formula  space group  theory  predicted smallest direct gap including spin–orbit coupling (SOC) [eV]
triclinic W4MgCa3Sr4Ra4O24  P-1  ML-r2SCAN  3.32
rhombohedral PbSrCs2Br6  R3  ML-r²SCAN+rVV10  3.39
orthorhombic GeS  Cmcm  ML-r²SCAN+rVV10  0.53
orthorhombic Li4Cu2SiSnTe3  Cmcm  ML-GW (G0W0@HSE06)  1.28